Estimated by a model fitted to DFT

estimated HSE06 predicts that F on the N site paired with Y on the Ga site (FN–YGa) in wurtzite GaN (remark: shallow levels aren't counted) has a transition level below conduction band (+2/0) of 0.66 eV.
estimated HSE06 gives an O vacancy paired with a Cu interstitial (V_O–Cu_i) in beta-Ga2O3 (remark: shallow levels aren't counted) a transition level below conduction band (+1/-1) of 0.05 eV.